tetragonal Ba₂AgSn (P4/mmm)
functional: ML-DFT-r2SCAN
hyperbolic bandwidth: 0.023 eV